Output of a DFT surrogate (not simulated directly):

The (0001) surface of Sr3SnSe3S (space group R3m) was studied in an ML model of the study of adsorption in HSE06+D4 (starting from r2SCAN's structures), where its adsorption energy of Cl by HSE06+D4 equals -0.1 eV.

amorphous Sb6Te50Se44 was studied in ML-r2SCAN+rVV10 (remark: a learned potential made the glass), where its density equals 5.3 g/cm³.

WO3(001)/La2BiO2(103) was studied in ML-r2SCAN+rVV10 (remark: this method failed a lab check), where its work of separation equals 1.4 J/m².

crystalline Al3RhN4 on amorphous HfO2 with 7 O/nm² between them was studied in ML-r²SCAN (remark: a learned potential made the glass), where its unrelaxed work of separation equals 4.2 J/m².

crystalline Zr3Ti on amorphous HfO2 with 4.5 O/nm² between them was studied in ML-r²SCAN (remark: a learned potential made the glass; this method failed a lab check), where its effective work function equals 3.6 eV.

Within ML-r2SCAN+rVV10, amorphous Al57Si29Ti14 oxynitride with 49% N (remark: a learned potential made the glass) is found to have a density of 3.2 g/cm³.

the (10-12) GeW2S6 surface (space group P-6m2, #187) was studied in ML-r2SCAN+rVV10, where its work function equals 5.4 eV.

Within ML-r²SCAN, Co8Zn3Sc4IrF28 (space group Pm, #6) is found to have a formation energy of -2.7 eV/atom.

Cu2HgSiTe2Se2 (space group Fmm2, #42) was studied in ML-r²SCAN, where its mean lattice thermal conductivity with one isotope of each element at 300 K by the Boltzmann equation in r2SCAN equals 1.0 W/(m K).

Within ML-r²SCAN, SmMg2Al4 (space group Immm, #71) is found to have a resistivity at 300 K of 19 μΩ cm.

Within ML-r²SCAN, Cu5O4F (space group P1, #1) is found to have a predicted band gap of 0.0 eV.

Within ML-r2SCAN+rVV10, ScIn2Te4 (space group R-3m, #166) is found to have a shear modulus of 10 GPa.